| compound | method | remark | electron barrier [eV] |
|---|---|---|---|
| hexagonal LaCu2 (10-11) on rhombohedral InSe (0001) | ML-r2SCAN+rVV10 with HSE06 band edges | this method failed a lab check | 0.47 |
| B2 PrMg (110) on orthorhombic KAuO2 (001) | ML-r2SCAN+rVV10 with HSE06 band edges | this method failed a lab check; 4f levels left out | 1.76 |
| bcc Mo (100) on trirutile MgSb2O6 (100) | ML-r2SCAN+rVV10 with HSE06 band edges | this method failed a lab check | -0.24 |
| C15 HfMo2 (110) on rhombohedral Ga2O3 (0001) | ML-r2SCAN+rVV10 with HSE06 band edges | this method failed a lab check | 0.54 |
| C49 ZrSi2 (001) on rhombohedral Bi2Te2S (0001) | ML-r2SCAN+rVV10 with HSE06 band edges | this method failed a lab check | -0.74 |
| Fd-3m Ti2C(100) on 4H SiC(0001)B, fit 3 | ML-r2SCAN+rVV10 with HSE06 band edges | this method failed a lab check | 1.07 |
| cubic TiN (100) on rhombohedral RbLuO2 (0001) | ML-r2SCAN+rVV10 with HSE06 band edges | this method failed a lab check | 4.42 |
| orthorhombic NiSi (111) on rhombohedral CaSnF6 (01-12) | ML-r2SCAN+rVV10 with HSE06 band edges | this method failed a lab check | 1.30 |